Surrogate-model predictions

cubic cadmium(II) telluride, nearest-neighbor N_Te–Nᵢ pair by ML-estimated HSE06 → binding energy of the complex (N_Te′ + Nᵢ′ -> (N_Te-Nᵢ)′′, energy released on pairing) 0.16 eV